C14H16ZnN10O8 in P-1 / ML-r²SCAN+rVV10 / mh 11 m_e
amorphous Si64Co29Mg7 oxynitride with 19% N / ML-r²SCAN with HSE06's shift (remark: a learned potential made the glass; this method failed a lab check) / predicted Eg (Tauc) 4.4 eV
SrLiBi4PO10 in Pn-3 / ML-r²SCAN / high-frequency dielectric constant ε∞ 5.3
Sr4Zr3O10 in I4/mmm, Sr vacancy defect, optimal growth conditions for forming the defect / ML-r²SCAN with HSE06 band edges (remark: further charges may be stable) / formation energy for EF in the middle of the band gap 0.3 eV